Surrogate-model predictions

monoclinic HfO2 in P21/c, Mo on Hf's site next to Nb on Hf's site
functional: surrogate HSE06
binding energy (positive if they attract) (Mo_Hf(+1) + Nb_Hf(+1) → Mo_Hf–Nb_Hf(+2)): -0.16 eV

quartz (SiO2) in P3_221, No. 154, Lu incorporated on the Si sublattice neighboring N incorporated on the O sublattice
functional: ML-predicted HSE06
binding energy (positive if they attract) (Lu_Si(-1) + N_O(0) → Lu_Si–N_O(-1)): -0.02 eV

hexagonal GeO2, B incorporated on the Ge sublattice neighboring Ca incorporated on the Ge sublattice
functional: estimated HSE06
binding energy (positive if they attract) (between neutral defects): 1.94 eV

wurtzite AlN, Sc incorporated on the Al sublattice neighboring Se incorporated on the N sublattice
functional: ML-HSE06
remark: shallow levels aren't counted
transition level below conduction band (+1/0): 0.67 eV